A fitted model's guesses for possibly hypothetical materials:

With ML-r2SCAN, we obtain for La4Mg4Cu2Si4B3Au3 in R3m an interband ε2 (1.25 eV) of 19.7.
With ML-r2SCAN, we obtain for NdNSn in Pnma, no. 62 an interband ε2 (0.5 eV) of 19.9.
With ML-r2SCAN, we obtain for Y2MgGe2 in P4/mbm, no. 127 an elastic constant (C11) of 142 GPa.
With ML-r²SCAN+rVV10, we obtain for MnZnBiWO6 in R-3, no. 148 (evaluated at temperature T = 300 K) a lattice thermal conductivity in 100 nm grains of 1.45 W/(m K).
With ML-r²SCAN + spin-orbit coupling, we obtain for Mg3SrCl8 in I4/mmm, no. 139 a conduction spin splitting coefficient α of 0.0000 eV Å.
With ML-r²SCAN+rVV10, we obtain for the Rh(001)–NbC(001) (rock salt type) interface (remark: this method failed a lab check) a contact angle of 73 degrees.
With ML-r²SCAN+rVV10, we obtain for K2NaRuBr6 in I4/m, no. 87 a lead of parallel spins over the best other order of -1 meV per magnetic atom.
Calculations on Mg8Ir2Rh in C2/m, no. 12 with ML-r2SCAN yield a resistivity times mean free path along best axis of 14.7 ×10⁻¹⁶ Ω m².